Calculated results with some random noise added

compound	space group	case	method	remark	result
alpha-Al2O3	R-3c	1NN complex of substitutional C on the Al site with the Al vacancy	approximate HSE06	v_Al(+2) can rearrange into a lower defect; the host may rearrange around v_Al(+2); v_Al can rearrange into a lower defect	binding energy (positive if they attract) (C_Al(+1) + v_Al(+2) → C_Al–v_Al(+3)) 0.9 eV
bixbyite Y2O3	-	Ge on Y's site next to Hf on Y's site	approximate HSE06	-	binding energy of the complex formed via Ge_Y(-1) + Hf_Y(+1) → Ge_Y–Hf_Y(0) 0.45 eV
La2O3	-	F on O moving with a neighbouring V_O [+1], hexagonal	approximate r2SCAN	At the highest saddle the closed shell isn't the lowest electronic state; In r2SCAN a state with 2 unpaired electrons is lower at the lowest form or the saddle, and no path was calculated in it	energy barrier for diffusion (excluding formation) (within the (0 0 1) plane) 1.92 eV
tetragonal SrTiO3	-	Fe atom occupying a Ti site	approximate HSE06	sensitive to the host's soft mode; the perfect host can distort, which the reference lacks	+1/-1 level below the conduction band minimum 2.44 eV